Surrogate-model predictions

Task: estimate the ML-HSE result for the complex formed by F on the O site and C on the Hf site in ferroelectric orthorhombic hafnium oxide.
Answer: binding energy (positive if bound) for C$_\text{Hf}$′′′′′ + F$_\text{O}$′ -> (C$_\text{Hf}$-F$_\text{O}$)′′′′′′ 2.04 eV

Q: What does ML-HSE give for the complex formed by a Si interstitial and a Pt substitutional in silicon-I?
A: The binding energy (positive if bound) for Pt$_\text{Si}^{×}$ + Si$_\text{i}^{×}$ -> (Pt$_\text{Si}$-Si$_\text{i}$)$^{×}$ is 2.51 eV.

Task: estimate the ML-estimated HSE result for the complex formed by Mn on the Al site and Ag on the Al site in wurtzite aluminum nitride.
Answer: binding energy (positive if bound) for Ag$_\text{Al}$′′ + Mn$_\text{Al}$′ -> (Ag$_\text{Al}$-Mn$_\text{Al}$)′′′ -0.94 eV

Task: estimate the ML-HSE result for the complex formed by P on the W site and Be on the W site in tungstenite (tungsten disulfide) (space group #194).
Answer: binding energy (positive if bound) for Fermi level in the middle of the gap -0.22 eV

Q: What does ML-HSE give for the complex formed by the Be interstitial and Ta on the Zn site in zinc-blende ZnSe?
A: The binding energy (positive if bound) for Fermi level in the middle of the gap is -0.64 eV.

Q: What does ML-predicted HSE give for Al on Hf's site next to In on Zr's site in HfZrO4 (space group Pc) (an ordered alloy)?
A: The binding energy (positive if bound) for Al$_\text{Hf}^{×}$ + In$_\text{Zr}^{×}$ -> (Al$_\text{Hf}$-In$_\text{Zr}$)$^{×}$ is 1.2 eV.

Q: What does ML-HSE give for interstitial Cu next to interstitial N in zinc-blende GaSb (space group F-43m)?
A: The binding energy (positive if bound) for neutral pair from neutral constituents is 1.43 eV.

Task: estimate the estimated HSE result for the complex formed by Mg on the Mo site and Br on the S site in 2H-molybdenum disulfide (space group #194).
Answer: binding energy (positive if bound) for Fermi level in the middle of the gap 1.32 eV

Task: estimate the surrogate HSE result for the complex formed by Zn on the Ga site and Ta on the Ga site in α-gallium nitride.
Answer: binding energy (positive if bound) for Ta$_\text{Ga}^{••}$ + Zn$_\text{Ga}$′ -> (Ta$_\text{Ga}$-Zn$_\text{Ga}$)$^{•}$ 1.08 eV

Q: What does estimated HSE give for the complex formed by Nb on the La site and Hf on the Al site in rhombohedral lanthanum aluminate (space group #167)?
A: The binding energy (positive if bound) for Hf$_\text{Al}^{•}$ + Nb$_\text{La}^{•}$ -> (Hf$_\text{Al}$-Nb$_\text{La}$)$^{••}$ is 0.15 eV.

Task: estimate the ML-HSE result for the complex formed by the Li interstitial and Sn on the C site in 4H-silicon carbide (space group #186).
Answer: binding energy (positive if bound) for Fermi level in the middle of the gap 0.53 eV

Q: What does estimated HSE give for the complex formed by the F interstitial and Ca on the In site in IGZO (space group #10) (ordered alloy)?
A: The binding energy (positive if bound) for Ca$_\text{In}^{×}$ + F$_\text{i}^{×}$ -> (Ca$_\text{In}$-F$_\text{i}$)$^{×}$ is 1.08 eV.

Task: estimate the ML-HSE result for the complex formed by the H interstitial and the F interstitial in zinc-blende ZnS.
Answer: binding energy (positive if bound) for Fermi level in the middle of the gap 1.14 eV

Task: estimate the estimated HSE result for interstitial H next to interstitial Li in wurtzite ZnO (space group P63mc).
Answer: binding energy (positive if bound) for Fermi level in the middle of the gap -0.34 eV

Q: What does ML-HSE give for Ge on Al's site next to a vacancy of Al in θ-Al2O3 (space group C2/m)?
A: The binding energy (positive if bound) for Ge$_\text{Al}^{•}$ + Va$_\text{Al}^{•}$ -> (Ge$_\text{Al}$-Va$_\text{Al}$)$^{••}$ is -0.82 eV.

Task: estimate the surrogate HSE result for the complex formed by Sn on the Zn site and Sc on the Zn site in zinc telluride (space group #216).
Answer: binding energy (positive if bound) for Sc$_\text{Zn}^{•}$ + Sn$_\text{Zn}^{×}$ -> (Sc$_\text{Zn}$-Sn$_\text{Zn}$)$^{•}$ 0.21 eV